The following values are all machine-learning estimates of the named functional's results, rather than calculations or measurements. Some random noise has been added.

Question: For a film of Ag(111) on TaN(10-11) (ε-TaN structure) with 6.6e14 atoms/cm² of Mn at the interface (remark: not checked against measurements), what is the interfacial work of separation in estimated r2SCAN? Answer: 1.91 J/m².
Method: estimated r2SCAN; property: relaxed separation work (lower of the values for leaving the impurity on the film or on the substrate); structure: rock salt-type TaN(001) covered first with 0.29 ML of Zr and then with W(110) (remark: not checked against measurements); value: 1.94 J/m².
The estimated r2SCAN+rVV10 number for the impurity-modified work of separation of Al3Sc(111) on rutile-type IrO2(110) with N impurities at 6.7e14 cm⁻² between them (remark: this method has passed no lab check, and failed one on pairs that react) is 4.2 J/m².
Estimated r2SCAN | the RuAl(110)-on-ZrO2(111) (baddeleyite structure) interface carrying 10.1 atoms/nm² of O (remark: not checked against measurements) | relaxed adhesion energy (work per area to split the interface, minimized over which surface keeps the impurity) | 1.4 J/m2
For the film-substrate work of separation (including relaxation, with the impurity remaining on the surface where it is more stable) of Sb(0001) on Si-ended CoSi(111) (FeSi structure) with a sheet density of 1.3e15 N atoms per cm² between them (remark: not checked against measurements), estimated r2SCAN yields 0.01 J/m2.
Turning to Fe(110) on delafossite-type PdCoO2(01-12) with N at an areal density of 9.3 nm^-2 between them (remark: this method has passed no lab check, and failed one on pairs that react), the estimated r2SCAN+rVV10 interfacial work of separation (both surfaces relaxed, impurity retained by the one that binds it more strongly) amounts to 1.6 J/m².
For reference, the estimated r2SCAN+rVV10 relaxed separation work for RuAl(110) on β-gallia-type Al2O3(100) with 2.0e14 Mg atoms per square centimetre between them (remark: this method failed a lab check: a work of adhesion's change between two substrates) is about 0.7 J/m2.
Question: For an interface holding 7.8 atoms/nm² of Cl between Pd(111) and rutile-type SnO2(110) (remark: this method failed a lab check: a work of adhesion's change between two substrates), what is the work of separation after relaxation in estimated r2SCAN+rVV10? Answer: 0.4 J/m².
Note that the estimated r2SCAN relaxed adhesion energy (work per area to split the interface, minimized over which surface keeps the impurity) for the Al3Sc(111)/TaN(001) (rock salt structure) stack with Mg at a dose of 2.8e14 cm^-2 between the layers (remark: not checked against measurements) is 0.83 J/m².
Estimated r2SCAN+rVV10 predicts the interfacial work of separation for Al3Sc(111) on TiSi2(010) (C49 structure) with 3.5e14 Cl atoms per square centimetre trapped beneath the film (remark: this method has passed no lab check, and failed one on pairs that react) to be 1.0 J/m².
In estimated r2SCAN, the interfacial work of separation associated with the Pb(001)/RhSi(110) (FeSi structure) junction incorporating an amount of Mg equivalent to 1.19 ML (remark: not checked against measurements) is about 1.26 J/m².
